Estimates for ideal, clean interfaces

silica (001) [I4̄2d]/RuAl₂ (111) [Fddd] stack | ML-r2SCAN+rVV10 | interfacial work of separation 2.3 J m-2
Ti₃Se₄ (101̄0) [P6₃/m]/aluminum antimonide (110) [F4̄3m] stack | ML-r2SCAN+rVV10 (remark: this method failed a lab check: work of separation) | interfacial work of separation 0.8 J m-2
Cmcm DyCl3(021) on R-3 MgPdF6(01-12) | ML-r2SCAN+rVV10 | interfacial work of separation 0.2 J m-2
Pm-3m HfIr3(110) on Fm-3m Rb2Se(110) | ML-r2SCAN+rVV10 (remark: this method failed a lab check: work of separation) | interfacial work of separation 1.4 J m-2
NbRh₃ (110) [Pm3̄m]/SrMg (100) [Pm3̄m] stack | ML-r2SCAN+rVV10 | interfacial work of separation 3.3 J m-2
hafnium dodecaboride (100) [Fm3̄m]/lanthanum stannate (100) [Fd3̄m] stack | ML-r2SCAN+rVV10 (remark: this method failed a lab check: work of separation) | interfacial work of separation 2 J m-2
CuPd (110)–B-ended titanium diboride (0001) interface | ML-r2SCAN+rVV10 (remark: this method has passed no lab check, and failed one on pairs that react) | interfacial work of separation 4.2 J m-2
Fd-3m LaRu2(100) on Pnnm PtGe2(010) | ML-r2SCAN+rVV10 | interfacial work of separation 2.9 J m-2